Values estimated by a neural network

According to ML-DFT (r2SCAN), Ca3Sn3Sb2As4O24 [P-1, no. 2] has a F_vib including zero-point energy at 298 K of 48 meV/atom.
At the ML-r2SCAN+rVV10 level, erbium bromide (ErBr3) [C2/m, no. 12] shows a F_vib including zero-point energy at 298 K of -64 meV/atom.
At the ML-DFT (r2SCAN) level, LaRhTe [Cmc21] shows a F_vib including zero-point energy at 298 K of -59 meV/atom.
According to ML-DFT (r2SCAN), Fe4B3 [C2/c] has a F_vib including zero-point energy at 298 K of 48 meV/atom.